Surrogate-model predictions

Within estimated HSE06, Al on Si's site next to Al on Si's site in 4H-SiC (space group P63mc) is found to have an association energy for Fermi level in the middle of the gap (positive = bound) of -0.52 eV.
Zn-site Lu paired with an In-site vacancy in IGZO (space group P2/m) (ordered alloy) was studied in ML-HSE06, where its association energy for Lu(Zn)⁺ + V(In)⁰ -> (Lu(Zn)-V(In))⁺ (positive = bound) equals 0.28 eV.
A vacancy of Si next to interstitial Cu in diamond cubic Si (space group Fd-3m) was studied in estimated HSE06, where its association energy for neutral defects (positive = bound) equals 2.01 eV.
Alᵢ migration in indium phosphide (space group F4̄3m) (zinc-blende, q = +1) was studied in ML-estimated r2SCAN, where its migration barrier equals 1.25 eV.
O-site F paired with Co in an interstitial position in cubic yttrium oxide was studied in ML-predicted HSE06, where its association energy for F(O)⁰ + Coᵢ⁰ -> (F(O)-Coᵢ)⁰ (positive = bound) equals 0.55 eV.
O-site Br paired with O-site N in bixbyite indium oxide (space group Ia3̄) was studied in estimated HSE06 (remark: shallow levels aren't counted), where its (2+/+) double donor level above the valence band equals 1.41 eV.
Fe in an interstitial position paired with O in an interstitial position in germanium-I was studied in surrogate HSE06, where its association energy for Fermi level at the valence band maximum (positive = bound) equals 0.41 eV.
Within ML-predicted HSE06, Zn-site Ba paired with C in an interstitial position in wurtzite zinc oxide (remark: shallow levels aren't counted) is found to have a (2+/+) double donor level below the conduction band of 1.4 eV.
La-site Hf paired with La-site Mg in hexagonal lanthanum oxide was studied in ML-estimated HSE06, where its association energy for Fermi level in the middle of the gap (positive = bound) equals 0.38 eV.
Within ML-r2SCAN, the O–vacancy pair moving on the Co sublattice in cobalt (space group P6₃/mmc) (hcp) is found to have a migration barrier of 0.81 eV.
Al-site Si paired with Cl in an interstitial position in theta-alumina (space group C2/m) was studied in ML-HSE06, where its association energy for neutral defects (positive = bound) equals 3.15 eV.
Be in an interstitial position paired with F in an interstitial position in cubic diamond (carbon) was studied in surrogate HSE06 (remark: shallow levels aren't counted), where its (0/−) acceptor level above the valence band equals 4.61 eV.
Si-site Li paired with Si-site Sn in alpha-quartz silica (space group P3₂21) was studied in ML-HSE06, where its association energy for Li(Si)³⁻ + Sn(Si)⁰ -> (Li(Si)-Sn(Si))³⁻ (positive = bound) equals 0.39 eV.
Within ML-estimated HSE06, Zn-site Ge paired with Zn-site Zr in sphalerite (zinc sulfide) (remark: shallow levels aren't counted) is found to have a (4+/2+) transition level above the valence band of 0.78 eV.
Mo-site Mg paired with S-site N in 2H-molybdenum disulfide (space group P6₃/mmc) was studied in ML-predicted HSE06, where its association energy for Mg(Mo)⁻ + N(S)⁻ -> (Mg(Mo)-N(S))²⁻ (positive = bound) equals 0.21 eV.
Within surrogate HSE06, N-site Cl paired with vanadium in an interstitial position in h-boron nitride (space group P6₃/mmc) (remark: shallow levels aren't counted) is found to have a (4+/3+) transition level above the valence band of 1.32 eV.